Estimates, from a fitted model

# ML-estimated band gap [electron volts]; ML-estimated static dielectric constant
NiSb2TeSe: 0.40 30
PbSe0.92S0.08: 0.23 250
Ba0.9Sr0.1VO6As: 2.88 12
Cd0.9Zn0.1Se: 1.78 10
Ba0.66Sr0.34Si2: 1.23 18
Ag3La2CsS5: 2.40 15
Re0.03CuS0.97BiO: 1.06 100
Sr2V4(MnO6)3: 1.39 12
Rb2SnBr5.69Cl0.31: 2.83 7.8
Sn0.85Nd0.15Bi2Te4: 0.21 240
Sr4As2(S2O7)3: 4.98 9
Zn0.05Cd0.95O: 2.55 19
Sn0.31Ca0.69Se: 1.84 25
Pcca Mg0.92Mn0.08AgP3O9: 4.92 6.7
barium chlorobromide: 6.85 8
BaCu0.9Ni0.1B2O5: 2.52 7.9
NaSbAs2S6: 1.96 21
P2_1/c H8Ir0.2C4.8S2: 2.23 4.2
Cu2CdGe0.55Sn0.45Se4: 1.07 13
V0.03Zn0.97P2: 1.83 10
SnHfO4: 4.83 16
P4_32_12 MgP2: 2.21 9
Fe2Mn2O7: 1.34 20
Ti0.95Tl0.05Se2: 0.04 60
ScAgSSe: 1.64 19
NiScSrSe3: 1.10 17
FeNb3O6: 0.58 22
EuAl2Te4: 1.87 11
BaH12I2O6: 4.43 6.4
Sn0.25Ca0.75S: 2.30 24
GaCrO3: 3.14 16
CdCsScSe3: 2.14 14